Machine-learning estimates, not calculations

* α-Pt2Si(112)/2H-AgAlO2(10-10): ML-predicted r²SCAN+rVV10 (remark: this method failed a lab check: work of separation) work of separation per unit area 1.12 J/m²
* TiSi2(001) [Cmcm]/tetragonal InBi(001): ML-predicted r²SCAN+rVV10 work of separation per unit area 0.78 J/m²
* fcc Rh(110)/orthorhombic Nb3B4(001): ML-predicted r²SCAN+rVV10 work of separation per unit area 5.31 J/m²
* hexagonal MgB2(10-10)/orthorhombic Pb3O4(110): ML-predicted r²SCAN+rVV10 (remark: this method failed a lab check: work of separation) work of separation per unit area 2.58 J/m²